## amorphous Ge50Te21Se29
ML-r2SCAN with HSE06's shift results
remark: a learned potential made the glass; this method failed a lab check
estimated optical band gap (Tauc): 0.55 eV

## interface of ZnSTe (31.25% Te) with InAsP (50% P) on a (110) InAs substrate
ML-HSE06 + SOC results
remark: this method failed a lab check
conduction band offset E_c(InAs₀.₅P₀.₅) − E_c(ZnS₀.₆₈₇₅Te₀.₃₁₂₅): -0.28 eV

## amorphous SiO2/HfO2 with an oxide layer of U, at 3.6×10¹⁴ cations/cm²
ML-r²SCAN results
remark: a learned potential made the glass; this method failed a lab check; the HfO2 is largely crystalline
V_t shift: -0.257 V

## KTbS₂(101̄4) [R3̄m] covered by ditellurium pentoxide (001) [P2₁]
ML-r2SCAN+rVV10 with HSE06 band edges results
remark: 4f levels left out
valence band offset E_v(Te₂O₅) − E_v(KTbS₂): -2.23 eV

## AmV2(P2O7)2 (space group P-1)
ML-r2SCAN+U results
rigidity modulus: 47.4 GPa

## I-42d SiO2(101) on F-43m ZrCoSn(100)
ML-r2SCAN+rVV10 with HSE06 band edges results
valence band offset E_v(SiO₂) − E_v(ZrCoSn): -4.27 eV

## MoNiO₃ (space group Pnma)
ML-r2SCAN+U results
remark: without LO-TO splitting
ω_max(Γ): 731 cm⁻¹

## Nd₂O₂S (neodymium oxysulfide) (space group P3̄m1), substitutional Zr on the Nd site
ML-r2SCAN with HSE06 band edges results
remark: further charges may be stable; 4f levels left out
transition level ε(0/+1) measured from the VBM: 3.56 eV

## R-3m CuInO2(11-20) on P-3m1 AgScSe2(10-12)
ML-r2SCAN+rVV10 with HSE06 band edges results
valence band offset E_v(CuInO₂) − E_v(AgScSe₂): -0.86 eV

## YGdH₂O₂ (space group P4/nmm)
ML-PBE0 results
ε(0): 14.8

## Sc2ZrPdC (space group P4/mmm)
ML-r²SCAN results
rigidity modulus: 69 GPa

## ordered AlSb₀.₅As₀.₅ (space group P4/nmm), (110) surface
ML-r²SCAN results
workfunction: 4.58 eV

## Ba₅P₃ (space group R3̄m), Ba_P–P_Ba double antisite, charge: 0
ML-r2SCAN+rVV10 results
swap energy ΔE_swap for two nearby atoms: 4.08 eV

## Mn₂Zn₉Si₃PdAu₃ (space group C2/m)
ML-r²SCAN results
formation enthalpy: -0.15 eV per atom

## Al₃MgGeN₅ (space group Cm)
ML-r²SCAN results
m_e*: 0.32 m_0

## Nb(110) on CaTiO3(100) (orthorhombic perovskite structure)
ML-r2SCAN+rVV10 with HSE06 band edges results
E_c − E_F at the interface: 0.00 eV

## amorphous Te49Zr43Hf8 oxide
ML-r2SCAN with HSE06's shift results
remark: a learned potential made the glass; this method failed a lab check
estimated optical band gap (Tauc): 3.89 eV

## interface of gallium arsenide with gallium phosphide on a (001) AlAs₀.₄₃₇₅P₀.₅₆₂₅ substrate
ML-HSE06 + SOC results
remark: this method failed a lab check
valence band offset E_v(GaAs) − E_v(GaP): 0.49 eV

## PtSb₂S₄ (space group P2₁/c)
ML-r2SCAN+rVV10 results
rigidity modulus: 17.9 GPa

## glassy Al₀.₈₄Mg₀.₁₆OxNy (N/(N+O) = 0.22)
ML-r²SCAN results
remark: a learned potential made the glass
energy of formation (E_form): -2.60 eV per atom

## BiS₂ in bilayer form
ML-r2SCAN+rVV10 results
remark: this method failed a lab check
reversible work of separation per unit interface area: 0.374 J/m^2

## CaAl3B (space group Pm-3m), (210) surface
ML-r²SCAN results
workfunction: 3.60 eV

## Ba₂SbInS₅ (space group Cmc2₁), Sb on the Ba site
ML-HSE06 results
remark: further charges may be stable
transition level ε(0/+1) measured from the VBM: 1.49 eV

## interface of potassium niobate with LaGa₀.₅Sc₀.₅O₃ on a (001) K₀.₅Na₀.₅TaO₃ substrate
an ML model of a dielectric-dependent hybrid + SOC results
remark: this method failed a lab check
valence band offset E_v(KNbO₃) − E_v(LaGa₀.₅Sc₀.₅O₃): 0.07 eV